Neural-network predictions:

Calculations on Li<sub>8</sub>SiSnOs<sub>2</sub>S<sub>6</sub>O<sub>6</sub> (Amm2, no. 38) with ML-r2SCAN+U yield an estimated band gap of 0.81 eV.